These calculated values have been blurred a little, so none is exact

Crystal & System & Functional & Fixed-charge binding energy (q = -1) [eV] \\
\hline
4H-SiC & empty C lattice site and O occupying one C site on neighbouring sites & approximate HSE06 & 2.83 \\